Rough figures, taken from calculations and perturbed at random.

For the Rh Σ5(210) GB with two Si interstitials (sites 1 and 2), the segregation energy per defect at the approximate r²SCAN (Ansatz, on a learned potential's structure, mesh ang: 32) level of theory is about -0.88 eV.
In approximate LDA (Quantum ESPRESSO, on a learned potential's structure), the segregation energy per defect associated with a Σ5(210) copper grain boundary with oxygen segregated to interstitial site 1 in a 2-fold supercell is -1.12 eV.
The segregation energy per defect for Ru (101̄3) GB structure 2 with vacancies V_Ru (loose site) + V_Ru (tight site), according to approximate r²SCAN (Ansatz, on a learned potential's structure, mesh ang: 32), is about -0.85 eV.
What does approximate r2SCAN give for the segregation energy per defect of a (10-12) grain boundary in Ru with S in hole 2? -2.05 eV.
Question: For a Σ11(113) cobalt grain boundary containing interstitial carbon at position 1 in a 2-fold supercell, what is the segregation energy per defect in approximate r²SCAN (Ansatz, mesh ang: 32)? Answer: about -0.58 eV.
The approximate r²SCAN (VASP, on a learned potential's structure, coarse mesh, cutoff ev: 450, semicore: True) value of the segregation energy per defect for the Mo Σ5(210) GB with interstitial O (site 1), interstitial S (site 2) and a vacancy (expanded site) in a 2× supercell is -2.2 eV.
Next is a Σ9(221) grain boundary in Cu with O in hole 1 and S for its tight atom, where approximate r²SCAN (Ansatz, on a learned potential's structure, mesh ang: 32) puts the segregation energy per defect at -0.98 eV.
As for a (101̄1) grain boundary in Ru with C at interstitial sites 1 and 2, the segregation energy per defect with approximate r²SCAN (VASP, on a learned potential's structure, cutoff ev: 450, mesh ang: 32, semicore: True) comes out at about -0.14 eV.
If you need the segregation energy per defect for a (11-22) grain boundary in Ru with C in hole 1 and C for its roomy atom, approximate r²SCAN (Ansatz, relaxing) gives 0.22 eV.
In approximate r2SCAN, the segregation energy per defect associated with the second configuration of the Mo Σ7(123) GB with C segregated to both interstitial site 1 and the tight substitutional site is -1.82 eV.
For the segregation energy per defect for a Σ3(112) grain boundary in W with its roomy atom taken out, the approximate r2SCAN value is about -4.0 eV.
If you need the segregation energy per defect for a (101̄1) grain boundary in Ru with vacancies at both the loose site and the tight site, approximate r2SCAN gives about -3.3 eV.
The predicted segregation energy per defect for the (112̄1) ruthenium grain boundary containing an interstitial carbon impurity in cavity 2, using approximate r²SCAN (Ansatz, on a learned potential's structure, mesh ang: 32), is -0.72 eV.
What does approximate r2SCAN give for the segregation energy per defect of a Σ9(114) grain boundary in W with substitutional Cl at the loose site? -2.3 eV.
Modelling a Σ27(115) grain boundary in Rh with O at interstitial site 1 with approximate r2SCAN, one finds that the segregation energy per defect is -1.6 eV.
For the segregation energy per defect for a (10-13) grain boundary in Ru with C in hole 1 and O in hole 2, the approximate LDA (VASP, on a learned potential's structure, mesh ang: 32) value is -0.79 eV.
For the segregation energy per defect of a Σ27(115) grain boundary in Co with Si for its tight atom, approximate r²SCAN (Ansatz, mesh ang: 32) yields about 0.0 eV.
